## AgScAl [I4mm]
ML-r2SCAN results
Im ε_inter at ħω = 5 eV: 7.44

## AlPaO4 [P42/n]
ML-r2SCAN results
cohesive energy: 7.09 eV per atom

## La2ZrO5 [Pnma]
ML-r2SCAN+rVV10 results
estimated min. direct gap: 4.19 eV

## CuGaZrS3 [Cmcm]
ML-r2SCAN + spin-orbit coupling results
r²SCAN bandgap including SOC: 0.73 eV